Neither calculated nor measured, every value below is a machine-learned model's estimate of what the named method would find. Some random noise has been added.

The relaxed work of separation for the Pt (001)/Li-terminated LiAlO₂ (101) (γ-LiAlO2 structure) boundary decorated with phosphorus at a coverage of 0.44 ML (remark: this method failed a lab check: a work of adhesion's change between two substrates), according to ML-predicted r2SCAN+rVV10, is 1.1 J m⁻².
Entry for P on Ge's site next to Re on Ge's site in diamond-cubic Ge (Fd-3m): ML-predicted HSE06 hybrid DFT binding energy E$_{b}$ for neutral defects (positive means attraction) = 1.72 eV.
In ML-predicted HSE06 hybrid DFT, the binding energy associated with a defect pair in ML MoSe₂ with the sulfur-on-Se substitution next to the vanadium-on-Mo substitution (remark: all defects neutral) is 0.3 eV.
At the ML-predicted HSE06 hybrid DFT level, the binding energy (positive if they attract) (between neutral defects) for a tungsten–bismuth defect pair (W_i–Bi_Sn) in rutile tin(IV) oxide (P4_2/mnm) is 1.53 eV.
The ML-predicted HSE06 hybrid DFT value of the pair binding energy for neutral pair from neutral constituents (positive means attraction) for a substitutional silver atom neighboring a substitutional vanadium atom in diamond-cubic Ge (#227) is 0.91 eV.
We report the ML-predicted HSE06 hybrid DFT cluster binding energy (isolated neutral vacancy and dopants minus the neutral cluster) for the Zn2SnV complex in germanium (Ge) as 2.79 eV.
Within the ML-predicted r2SCAN meta-GGA approximation, the relaxed separation work for the NiAl (110)/Mo₅Si₃ (101) (W5Si3 structure) interface with chlorine at 0.39 monolayer coverage (remark: not checked against measurements) takes the value about 0.02 J m⁻².
System: the Ag (111)/La₂SiO₅ (1̄01) (X1 oxyorthosilicate structure) stack with an amount of titanium equivalent to 2/3 ML between the layers (remark: not checked against measurements); functional: ML-predicted r2SCAN meta-GGA; impurity-modified work of separation: 1.5 J m⁻².
What does ML-predicted HSE06 hybrid DFT give for the binding energy (energy released on pairing) for neutral defects of the Ag_i–Hf_i center in HfO2 (Pca21)? 0.2 eV.
If you need the binding energy (positive if they attract) (between neutral defects) for a Ga atom occupying a Zn lattice site complexed with a Sr atom occupying a Zn lattice site ($\mathrm{Ga_{Zn}}$–$\mathrm{Sr_{Zn}}$) in zinc-blende ZnSe (F$\bar{4}$3m), ML-predicted HSE06 hybrid DFT gives 1.18 eV.
Estimated work of separation (relaxed, with the impurity staying on whichever surface gives the lower energy) for an interface holding 5.3e14 atoms/cm² of fluorine between Au (111) and Sr-terminated SrHfO₃ (101) (orthorhombic perovskite structure) (remark: not checked against measurements) (ML-predicted r2SCAN meta-GGA): about 0.70 J m⁻².
We consider barium at a substitutional site next to boron at a substitutional site in Ge, for which the ML-predicted HSE06 hybrid DFT pairing energy (neutral defects, positive if bound) is about 0.84 eV.
According to ML-predicted r2SCAN meta-GGA, the work of separation (relaxed separated slabs minus the joined interface, per unit area, with the impurity on its preferred side) for the Cu (001)/SiO₂ (101) (α-cristobalite structure) interface with 4.9 atoms/nm² of aluminum (remark: not checked against measurements) equals 0.11 J m⁻².
Using ML-predicted HSE06 hybrid DFT, we find that the Eb (neutral pair from neutral constituents, isolated defects minus complex) for Br on Te's site next to interstitial Pd in ZnTe (F-43m) is about 0.5 eV.
The ML-predicted r2SCAN meta-GGA functional places the segregation energy for the Pd_i defect in the interfacial region of CoSi/Si (110) (remark: an idealized interface) at about -1.76 eV.
The ML-predicted r2SCAN meta-GGA functional places the dopant segregation energy for a single vanadium interstitial at the boundary between Si (110) and a film of Nb₃Ga₂ (remark: an idealized interface) at -2.8 eV.
Turning to an overlayer of Pt (001) on InTaO₄ (010) (wolframite structure) with 1.08 ML of titanium at the buried interface (remark: this method failed a lab check: a work of adhesion's change between two substrates), the ML-predicted r2SCAN+rVV10 relaxed interfacial work of separation amounts to 3.7 J m⁻².
